# Values estimated by a neural network for known or invented materials

ML-r2SCAN run on amorphous K46Zr30Hf24 oxide (remark: a learned potential made the glass) finished: low-frequency dielectric constant = 13.9
ML-r2SCAN run on amorphous YNbB (atomic ratio Y:Nb:B = 66:9:25) (remark: a learned potential made the glass) finished: volumetric mass density = 4.59 g cm⁻³